Machine-learning estimates, not calculations

Pb (100)/NbSe2 (0001) interface by ML-estimated r2SCAN+rVV10 → work of separation (WoS) 0.7 J/m2
V2GaC (10-10)/BaMg2P2 (10-11) interface by ML-estimated r2SCAN+rVV10 (remark: this method failed a lab check: work of separation) → work of separation (WoS) 1.1 J/m2
Au (100)/cubic CdS (110) interface by ML-estimated r2SCAN+rVV10 (remark: this method failed a lab check: work of separation) → work of separation (WoS) 1 J/m2
Al(111) on PbF2(110) (fluorite structure) by ML-estimated r2SCAN+rVV10 (remark: this method failed a lab check: a work of adhesion's change between two substrates) → interfacial cleavage energy 0.8 J/m2
InGaP2 (100) [zincblende (110)]/SnO2 (110) interface by ML-estimated r2SCAN+rVV10 → work of separation (WoS) 1.4 J/m2
TiO (001)/LiTl (111) interface by ML-estimated r2SCAN+rVV10 → work of separation (WoS) 1.6 J/m2
cubic NbN (100)/Mo3B2 (100) interface by ML-estimated r2SCAN+rVV10 → work of separation (WoS) 4.6 J/m2
Cmcm ZrSi(010) on Fm-3m Ir(100) by ML-estimated r2SCAN+rVV10 → work of separation (WoS) 6.7 J/m2
YGe (001)/YSi (111) interface by ML-estimated r2SCAN+rVV10 → work of separation (WoS) 1.7 J/m2
NbO (100)/WN (10-10) interface by ML-estimated r2SCAN+rVV10 → work of separation (WoS) 4.4 J/m2
SrMg2As2 (0001)/hexagonal Si3N4 (10-10) interface by ML-estimated r2SCAN+rVV10 → work of separation (WoS) 2.1 J/m2
I4/mmm Pt2Si(101) on Cmcm ScGe(001) by ML-estimated r2SCAN+rVV10 → work of separation (WoS) 2.7 J/m2